{"compound": "C(0001) (P63/mmc)/MnO(100) (Fm-3m) interface", "method": "ML-r2SCAN+rVV10 with HSE06 band edges", "remark": "this method failed a lab check", "Schottky barrier height for electrons [eV]": 2.09}
{"compound": "single-layer ZrSe3/Ir(111)", "method": "ML-r2SCAN+rVV10 with HSE06 band edges", "remark": "this method failed a lab check", "Schottky barrier height for electrons [eV]": 0.27}
{"compound": "Mo3Te4(10-11) (R-3)/NaInS2(10-14) (R-3m) junction", "method": "ML-r2SCAN+rVV10", "remark": "this method failed a lab check", "ideal work of separation (W_sep) [J m⁻²]": 0.39}
{"compound": "ZrIr3 deposited on Ge(110)", "method": "ML-r²SCAN", "interface energy [J m⁻²]": 0.48}